Surrogate-model predictions

We ran estimated r2SCAN on bismuth migration by the interstitial mechanism in In2O3 (Ia-3) (bixbyite, charge +5) and found that its kinetic barrier to long-range diffusion is 1.94 eV.

We ran ML-estimated HSE06 on the F_O-Fe_i pair in wurtzite BeO and found that its binding energy (attraction positive) for F_O(-1) + Fe_i(0) → F_O–Fe_i(-1) is 2.07 eV.

We ran ML-HSE06 on Al in place of one C atom paired with F on the C site in C (Fd-3m) and found that its binding energy of the complex formed via Al_C(-1) + F_C(0) → Al_C–F_C(-1) is 4.16 eV.

When a complex of fluorine at a silicon site and magnesium in place of one silicon atom in 4H-SiC (P63mc) is calculated with ML-predicted HSE06 (remark: shallow levels aren't counted), the transition level above valence band (+2/+1) is 0 eV.

We ran estimated HSE06 on interstitial Cl next to interstitial Mn in hexagonal La2O3 and found that its energy lowering upon pairing, Cl_i(-1) + Mn_i(0) → Cl_i–Mn_i(-1) is 0.46 eV.

We ran estimated HSE06 on the nearest-neighbour configuration of Te substituting for O and the Nb-on-Hf substitution in monoclinic HfO2 (remark: shallow levels aren't counted) and found that its -2/-3 ionization level above the VBM is 5.57 eV.

When the Ag_Si-P_Si pair in diamond cubic Si (Fd-3m) is calculated with ML-estimated HSE06 (remark: shallow levels aren't counted), the energy of the +1/0 transition below the conduction band bottom is 0.83 eV.

When Ni migration by the interstitial mechanism in TiO2 (I41/amd) (anatase, charge +4) is calculated with estimated r2SCAN, the long-range migration barrier is 1.21 eV.

When one K atom in place of a host Al atom in the first coordination shell of substitutional Ca on the La site in rhombohedral LaAlO3 is calculated with surrogate HSE06 (remark: shallow levels aren't counted), the ε(+2/+1) above the valence band maximum is 0.13 eV.

When P on Al's site next to a vacancy of Al in w-AlN is calculated with ML-predicted HSE06, the charge-conserving binding energy for P_Al(+2) + v_Al(-2) → P_Al–v_Al(0) is 2.72 eV.

When a complex of a single Ga atom replacing Y and Ti substituting for Y at nearest-neighbour separation in bixbyite Y2O3 is calculated with surrogate HSE06 (remark: shallow levels aren't counted), the transition level for +1/0 relative to the VBM is 3.87 eV.

We ran surrogate HSE06 on the K_i defect in the first coordination shell of one N atom in an interstitial position in cubic Sc2O3 (Ia-3) and found that its pair binding energy (K_i(+1) + N_i(-2) → K_i–N_i(-1)) is 0.98 eV.

We ran ML-estimated HSE06 on interstitial Ni next to the N_O substitutional defect in β-Ga2O3 (remark: shallow levels aren't counted) and found that its transition level for +3/+2 relative to the VBM is 0.96 eV.

We ran ML-estimated HSE06 on Re on Al's site next to interstitial Fe in zinc-blende AlAs and found that its binding energy (positive if they attract) (Re_Al(0) + Fe_i(0) → Re_Al–Fe_i(0)) is 0.52 eV.

When a vacancy left by a missing Al atom in the first coordination shell of one Sn atom in place of a host Al atom in alpha-Al2O3 (R-3c) is calculated with estimated HSE06, the pair binding energy (Sn_Al(+1) + v_Al(-1) → Sn_Al–v_Al(0)) is 1.19 eV.

When the +4 state of Mn in interstitial configuration in crystalline InGaZnO4, with Ga and Zn ordered in rows is calculated with ML-estimated r2SCAN, the hopping barrier for long-range diffusion is 1.55 eV.

When Be in place of one Si atom next to La substituting for Si in zircon, ZrSiO4 is calculated with surrogate HSE06 (remark: shallow levels aren't counted), the thermodynamic -2/-3 level above the valence band is 2.62 eV.

When a nearest-neighbor pair of Na replacing a Si atom and Ge replacing a Si atom in quartz (SiO2) (P3221) is calculated with estimated HSE06 (remark: shallow levels aren't counted), the +2/+1 charge-state transition energy above the VBM is 0.31 eV.

When zinc on the gallium site beside sodium at a gallium site in ZB GaAs is calculated with estimated HSE06, the binding energy (positive if they attract) (Na_Ga(0) + Zn_Ga(-1) + h⁺ → Na_Ga–Zn_Ga(0)) is 0.3 eV.

When B on Si's site next to Mg on Si's site in zircon-type HfSiO4 is calculated with ML-predicted HSE06, the fixed-charge binding energy for B_Si(-1) + Mg_Si(0) → B_Si–Mg_Si(-1) is 1.1 eV.

We ran ML-estimated r2SCAN on interstitial Cr in the +2 charge state in CaF2 (Fm-3m) (fluorite-type) and found that its diffusion barrier is 1.8 eV.

We ran ML-estimated HSE06 on the Cd_Ga-Lu_Ga complex in CuAu-I ordered InGaAs2 (an ordered alloy) and found that its binding energy in the neutral charge state is -0.04 eV.

We ran estimated HSE06 on substitutional Lu on the Zr site with W on the Zr sublattice as its nearest neighbour in monoclinic ZrO2 (P21/c) (remark: shallow levels aren't counted) and found that its +1/0 charge-state transition energy above the VBM is 3.15 eV.

We ran surrogate HSE on a vacancy of Sn next to interstitial vanadium (V, which isn't a vacancy) in rutile SnO2 (P42/mnm) and found that its binding energy (positive if they attract) (v_Sn(-2) + vanadium_i(+2) → v_Sn–vanadium_i(0)) is 6.12 eV.